compound	symmetry	method	ε(0)
Ba2AlAsPdO3F6	P21/c, #14	ML-r2SCAN	9